Surrogate-model predictions

According to surrogate hybrid DFT (HSE06), the Nᵢ-F_N associate in hexagonal boron nitride (remark: shallow levels aren't counted) has a transition level above valence band (+1/0) of 2.94 eV.

At the ML-DFT (r2SCAN) level, Ru diffusing interstitially in zinc blende boron monoarsenide [F4̄3m] (singly positive) shows a migration barrier of 1.51 eV.

At the ML-predicted hybrid DFT (HSE06) level, the Ti_In-I_P associate in cubic indium monophosphide [F4̄3m] shows a binding energy (positive if they attract) (I_P(+2) + Ti_In(0) → I_P–Ti_In(+2)) of 0.33 eV.

At the ML-hybrid DFT (HSE06) level, Al diffusing interstitially in tetragonal zirconium(IV) oxide [P4₂/nmc] (singly positive) shows a migration barrier of 1.78 eV.